# Approximate values from a learned model for possibly hypothetical materials (not calculations)

Compound, Symmetry, Theory, Spin polarization P at the Fermi energy [%]
Mg3GdRu2O9, P63/mmc, ML-r2SCAN, 77